Provenance: each value below was estimated by a machine-learned model emulating the named method, and none was calculated or measured. Some random noise has been added.

This section concerns the Ni3Sn4/Si(001) heterointerface hosting C at a site normally held by Si (remark: an idealized interface), whose segregation energy (minimum dopant energy over interface sites minus its energy within the semiconductor) in surrogate r2SCAN is -1.2 eV.
The surrogate r2SCAN result for the energy of segregation (dopant at the optimal interface site minus dopant in the semiconductor) of one H atom in an interstitial position at the PtTe2 (relaxed from COD 1537197)/Si(110) interface (remark: an idealized interface) is about -1.7 eV.
If surrogate r2SCAN is used for S occupying one Si site at the interface of ScB2 on Si(001) (remark: an idealized interface), the resulting segregation energy (negative when the best interface site is more stable than a site inside the semiconductor) is -3.21 eV.
Density functional theory with surrogate r2SCAN puts the bulk-to-interface transfer energy (dopant energy at the best interface site minus that in the semiconductor) for Li (bcc) on SiGe(001) with B at a site normally held by Si at the interface (remark: an idealized interface) at -0.5 eV.
Result for the In_Si substitutional defect at the interface between V2B3 and Si(001) (remark: an idealized interface), surrogate r2SCAN level, interfacial segregation energy: about -1.2 eV.
Note on an interface between amorphous ScTaO4 and SiGe(001) containing substitutional As (remark: an idealized interface; a learned potential made the glass): segregation energy (energy change on moving the dopant from inside the semiconductor to its most stable interface site) with surrogate r2SCAN is -0.54 eV.
System: an interface between Cu2As and Si(001) containing the Al interstitial (remark: an idealized interface); functional: surrogate r2SCAN; interfacial segregation energy: -1.8 eV.
The surrogate r2SCAN prediction for the best-site segregation energy (interface minus semiconductor interior) of Be occupying one Si site at the interface of Si(001) with an overlayer of Nb4N5 (relaxed from COD 1539323) (remark: an idealized interface) is -2.2 eV.
The interface segregation energy (lowest-energy interface site minus semiconductor bulk site) for a single O interstitial at the interface between CaSi (CrB type) and Si(110) (remark: an idealized interface), according to surrogate r2SCAN, is -2.59 eV.
Checked the surrogate r2SCAN interface segregation energy for interstitial Fe at the buried interface of amorphous Hf0.7Al0.3O1.59N0.18-covered SiGe(001) (remark: an idealized interface; a learned potential made the glass) and got about -0.35 eV.
The surrogate r2SCAN bulk-to-interface transfer energy (dopant energy at the best interface site minus that in the semiconductor) for the amorphous Sc0.9Hf0.1O1.55/Si(001) heterointerface hosting Sn substituting for Si (remark: an idealized interface; a learned potential made the glass) is -0.1 eV.
If surrogate r2SCAN is used for Ti3Pt5 on Si(111) with Bi on the Si sublattice at the interface (remark: an idealized interface), the resulting interfacial segregation energy is -0.81 eV.
For an extra W atom between lattice sites located at the Si(111)/ZrW2 boundary (remark: an idealized interface), surrogate r2SCAN gives the segregation energy (negative when the best interface site is more stable than a site inside the semiconductor) as about -2.2 eV.
According to surrogate r2SCAN, the segregation energy (dopant energy at the best interface site minus that inside the semiconductor) for Be at a site normally held by Si at the boundary between Si(111) and a film of TiPt3 (relaxed from COD 1539263) (remark: an idealized interface) equals about -1.53 eV.
Q: What is the surrogate r2SCAN bulk-to-interface segregation energy for the Pd (fcc)/Si(111) interface with substitutional Be (remark: an idealized interface)? A: about -1.92 eV.
In the case of substitutional B at the interface of amorphous Hf0.7Al0.3O1.59N0.18 on SiGe(001) (remark: an idealized interface; a learned potential made the glass), the segregation energy (energy change on moving the dopant from inside the semiconductor to its most stable interface site) from surrogate r2SCAN is -0.5 eV.
Modelling S at an interstitial site at the interface of CaSi on SiGe(001) (remark: an idealized interface) with surrogate r2SCAN, one finds that the bulk-to-interface segregation energy is -4.26 eV.
